At the ML-r2SCAN level, Pd on 3C-SiC(001) shows an interface energy per unit area of -0.37 J m-2.
According to ML-r2SCAN, Er<sub>2</sub>Pt/Si(110), with segregated Te has an interface energy per unit area of -0.08 J m-2.
According to ML-r2SCAN, In/ZnSe(110) has an interface energy per unit area of 0.02 J m-2.
According to ML-r2SCAN, MnAlGe/InGaAs<sub>2</sub>(001) has an interface energy per unit area of 1.28 J m-2.
At the ML-r2SCAN level, ScSn2 on SiGe(001) shows an interface energy per unit area of 0.43 J m-2.
At the ML-r2SCAN level, NiGa on InGaP2(110) shows an interface energy per unit area of 0.84 J m-2.
According to ML-r2SCAN, Ca2In on Si(111) has an interface energy per unit area of 0.11 J m-2.
According to ML-r2SCAN, Sc/Ga<sub>2</sub>AsP(001) has an interface energy per unit area of -3.29 J m-2.
At the ML-r2SCAN level, ScSi/GaN(000-1) shows an interface energy per unit area of -0.35 J m-2.
At the ML-r2SCAN level, Ta<sub>2</sub>Ni/c-BN(110) shows an interface energy per unit area of 3.65 J m-2.
At the ML-r2SCAN level, Mg<sub>2</sub>La/AlSb(110) shows an interface energy per unit area of -0.68 J m-2.
At the ML-r2SCAN level, CoAl/ZnSe(001) shows an interface energy per unit area of 1.22 J m-2.
According to ML-r2SCAN, Hf<sub>2</sub>Ga/AlSb(001) has an interface energy per unit area of 0.61 J m-2.
According to ML-r2SCAN, ScIn<sub>3</sub>/CdSe(0001) has an interface energy per unit area of -0.50 J m-2.
According to ML-r2SCAN, Zr<sub>3</sub>Cu<sub>4</sub>Si<sub>2</sub>/Si(110) has an interface energy per unit area of 0.63 J m-2.
At the ML-r2SCAN level, VPd<sub>2</sub>/InGaP<sub>2</sub>(001) shows an interface energy per unit area of -0.05 J m-2.